| Crystal | Symmetry | Method | E(VB) − E(VB−1) [eV] |
|---|---|---|---|
| SrCa3Ti4O12 | Pm | ML-r2SCAN | 0.002 |
| YTiO2N | I-43m | ML-r2SCAN | 0.002 |